Surrogate-model predictions

bixbyite In2O3 (Ia-3), Se on O's site next to Zn on In's site by ML-predicted HSE06 -> pairing energy (Se_{O}[+2] + Zn_{In}[+1] -> (Se_{O}–Zn_{In})[+3], > 0 is attractive) 2.95 eV
diamond cubic Si (Fd-3m), interstitial Be next to interstitial F by surrogate HSE06 -> pairing energy (Beᵢ[0] + Fᵢ[+1] -> (Beᵢ–Fᵢ)[+1], > 0 is attractive) 1.23 eV
α-GaN, gallium-site hafnium next to nitrogen-site fluorine by ML-estimated HSE06 -> pairing energy (F_{N}[+2] + Hf_{Ga}[+1] -> (F_{N}–Hf_{Ga})[+3], > 0 is attractive) -1.07 eV
theta-Al₂O₃ (C2/m), oxygen-site selenium next to aluminum-site magnesium by estimated HSE06 -> pairing energy (Mg_{Al}[0] + Se_{O}[+2] -> (Mg_{Al}–Se_{O})[+2], > 0 is attractive) 2 eV